Surrogate-model predictions for known or invented materials (not simulated directly):

formula & space group & method & electron effective mass [electron masses] \\
\hline
triclinic titanium(IV) iodate & P-1 & ML-r²SCAN & 1.44 \\
NaCoSbSe3 & P21/m & ML-r2SCAN+rVV10 & 3.5 \\
hexagonal CFeO$_{4}$Tl & P$\bar{6}$2m & ML-r2SCAN+U & 9.7 \\
Cs6CdRe2I8Br8 & C2/m & ML-r2SCAN+rVV10 & 5.3 \\
trigonal Na$_2$LiRhH$_6$ & P-3m1 & ML-r²SCAN & 0.64 \\
monoclinic KCu$_7$W$_8$O$_{32}$ & C2 & ML-r2SCAN+U & 8.6 \\
monoclinic Sr$_2$Sn$_3$O$_8$ & P2$_1$/c & ML-r²SCAN & 0.37 \\
hexagonal Be$_5$O$_2$N$_2$ & P6$_3$/mmc & ML-r²SCAN & 0.54 \\
LiMoF6 & C2/m & ML-r2SCAN+U+rVV10 & 16.1 \\
monoclinic K$_3$Mg$_2$P$_3$Pt$_3$S$_{14}$ & C2 & ML-r2SCAN+rVV10 & 1.00 \\
tetragonal Sr$_2$PtTiO$_6$ & I4/m & ML-r²SCAN & 0.47 \\
Ca13USn3As14 & P21/m & ML-r2SCAN+rVV10 & 4.5 \\
trigonal KAg$_3$Be(CN)$_6$ & P312 & ML-r²SCAN & 0.76 \\
NaTl3Sn2Ge2Cl12 & R3 & ML-r2SCAN+rVV10 & 0.83 \\
Sc3O3(AsO4) & R3m & ML-r²SCAN & 2.28 \\
monoclinic Cr$_2$Cu$_5$SO$_{12}$ & Cc & ML-r2SCAN+U & 5.2 \\
triclinic C$_{15}$H$_{26}$Cl$_2$Ba$_2$Zn & P1 & ML-r2SCAN+rVV10 & 2.12 \\
triclinic AgMn$_3$AlS$_5$ & P1 & ML-r²SCAN & 2.70 \\
tetragonal Fe$_{30}$NiGaO$_{32}$ & P4/mmm & ML-r2SCAN+U & 1.16 \\
orthorhombic Bi$_2$SO$_6$ & Aea2 & ML-r2SCAN+rVV10 & 0.66 \\
CaPtO3 & Pc & ML-r²SCAN & 1.81 \\
tetragonal Y$_2$ZnF$_8$ & I-4 & ML-r²SCAN & 0.67 \\
CrRhBr4Cl2 & R3 & ML-r2SCAN+U+rVV10 & 3.0 \\
monoclinic Sr$_6$H$_{12}$O & Pc & ML-r2SCAN+rVV10 & 1.67 \\